Estimates, from a fitted model

For each compound: ML-estimated lattice constant a [Å]; ML-estimated Young's modulus [GPa]
K2Mn0.1Pd2.9S2 [R-3m], 7.83 42.7
Ge2.477Mg0.462Ta1.2652Ti3.7957 [P63/mcm], 6.62 203
AgIn0.85Sn0.15O2 [R-3m], 4.037 93
LaB3H12 [Fm-3c], 10.49 28.1
LaAl1.9Ga0.1Ge2 [P-3m1], 4.313 91
PbS0.49Se0.51 [Fm-3m], 5.899 71
FePbPO5 [P3121], 7.69 95
SnRu [Pm-3m], 3.610 184